Estimates for ideal, clean interfaces

* TiW(110) [Fd-3m] [bcc (110)]/SiC(110) [F-43m]: ML-r2SCAN+rVV10 (remark: this method failed a lab check: work of separation) work of separation (WoS) 5.12 J/m²
* K(111) [Im-3m]/DyH2(111) [Fm-3m]: ML-r2SCAN+rVV10 work of separation (WoS) 0.49 J/m²
* PdCoO2(0001) [R-3m]/Li3N(11-20) [P6/mmm]: ML-r2SCAN+rVV10 (remark: this method failed a lab check: work of separation) work of separation (WoS) 3.3 J/m²
* SnS2(0001) [P-3m1]/TiO2(100) [P42/mnm]: ML-r2SCAN+rVV10 work of separation (WoS) 0.18 J/m²
* interface between Os(0001) and TaN-terminated ε-TaN-structured TaN(0001): ML-r2SCAN+rVV10 (remark: this method has passed no lab check, and failed one on pairs that react) interfacial cleavage energy 3.46 J/m²
* Y2BiO2(101) [I4/mmm]/TiGa3(112) [I4/mmm]: ML-r2SCAN+rVV10 work of separation (WoS) 1.32 J/m²
* CuI(111)B [F-43m]/Bi2Se3(0001) [R-3m]: ML-r2SCAN+rVV10 work of separation (WoS) 0.24 J/m²
* Ta4AlC3(0001) [P63/mmc]/PdCu3(100) [Pm-3m]: ML-r2SCAN+rVV10 work of separation (WoS) 4.6 J/m²
* Cu(100) [Fm-3m]/RbErO2(0001) [R-3m]: ML-r2SCAN+rVV10 (remark: this method failed a lab check: work of separation) work of separation (WoS) 0.39 J/m²
* ScPt(111) [Pm-3m]/NaErS2(10-14) [R-3m]: ML-r2SCAN+rVV10 (remark: this method failed a lab check: work of separation) work of separation (WoS) 1.26 J/m²
* interface between CoAl(110) and CoSi2(111): ML-r2SCAN+rVV10 (remark: this method has passed no lab check, and failed one on pairs that react) interfacial cleavage energy 3.65 J/m²
* ZnTiO3(10-14) [R-3]/ZrO2(110) [Pca21]: ML-r2SCAN+rVV10 work of separation (WoS) 1.99 J/m²
* Ni2In3(10-10) [P-3m1]/PrB6(111) [Pm-3m]: ML-r2SCAN+rVV10 work of separation (WoS) 1.83 J/m²
* TaN(11-20) [P-6m2]/NaCl(110) [Fm-3m]: ML-r2SCAN+rVV10 (remark: this method failed a lab check: work of separation) work of separation (WoS) 0.69 J/m²
* FePt(100) [P4/mmm]/ZrO2(111) [Fm-3m]: ML-r2SCAN+rVV10 (remark: this method failed a lab check: work of separation) work of separation (WoS) 1.4 J/m²
* Li(100) [Im-3m]/RbBr(100) [Fm-3m]: ML-r2SCAN+rVV10 (remark: this method failed a lab check: work of separation) work of separation (WoS) 0.24 J/m²
* CuInO2(01-12) [R-3m]/OsAl2(001) [I4/mmm]: ML-r2SCAN+rVV10 work of separation (WoS) 2.41 J/m²
* Al(001) on C(110) (diamond structure): ML-r2SCAN+rVV10 (remark: this method failed its lab check) interfacial cleavage energy 4.17 J/m²
* interface between Cd(0001) and Y-terminated YB2(11−21): ML-r2SCAN+rVV10 (remark: this method has passed no lab check, and failed one on pairs that react) interfacial cleavage energy 1.61 J/m²
* LaGa2(10-11) [P6/mmm]/NiSb(10-11) [P63/mmc]: ML-r2SCAN+rVV10 work of separation (WoS) 2.24 J/m²
* BaB2Se6(001) [Cmce]/Mg2Si(110) [Fm-3m]: ML-r2SCAN+rVV10 work of separation (WoS) 0.73 J/m²
* Ag3Sn(021) [Pmmn]/MgPd(110) [Pm-3m]: ML-r2SCAN+rVV10 work of separation (WoS) 1.98 J/m²
* Pb(111) on B-ended HfB2(0001) (aluminium diboride structure): ML-r2SCAN+rVV10 (remark: this method has passed no lab check, and failed one on pairs that react) interfacial cleavage energy 2.17 J/m²
* CuZn(110) on ZnF2(100) (rutile structure): ML-r2SCAN+rVV10 (remark: this method has passed no lab check, and failed one on pairs that react) interfacial cleavage energy 0.39 J/m²
* CuZn(110) on NbN(110) (rock salt structure): ML-r2SCAN+rVV10 (remark: this method has passed no lab check, and failed one on pairs that react) interfacial cleavage energy 2.7 J/m²
* AgCl(110) [Fm-3m]/ZrSe3(001) [P21/m]: ML-r2SCAN+rVV10 work of separation (WoS) 0.59 J/m²
* MgAg(110) [Pm-3m]/HfSi(001) [Pnma]: ML-r2SCAN+rVV10 work of separation (WoS) 2.2 J/m²
* BaSnO3(100) [Pm-3m]/BaCeO3(010) [Pnma]: ML-r2SCAN+rVV10 work of separation (WoS) 1.33 J/m²
* Ta4N5(001) [I4/m]/LiOH(001) [P4/nmm]: ML-r2SCAN+rVV10 (remark: this method failed a lab check: work of separation) work of separation (WoS) 0.97 J/m²
* NdCd(110) [Pm-3m]/Ti3AlC2(0001) [P63/mmc]: ML-r2SCAN+rVV10 work of separation (WoS) 2.89 J/m²
* Ti2O(0001) [P-3m1]/Hf5Al3N(10-10) [P63/mcm]: ML-r2SCAN+rVV10 work of separation (WoS) 4.02 J/m²
* Er(0001) [P63/mmc]/Rb2O(100) [Fm-3m]: ML-r2SCAN+rVV10 (remark: this method failed a lab check: work of separation) work of separation (WoS) 0.31 J/m²